ML estimates for real and hypothetical materials.

| Compound | Symmetry | Theory | Elastic stiffness constant C$_{33}$ [GPa] |
|---|---|---|---|
| orthorhombic CaLa$_2$Bi$_2$HfO$_4$ | Amm2 | ML-r²SCAN+U | 92 |
| Sr2CoZnC | C2 | ML-r2SCAN | 147 |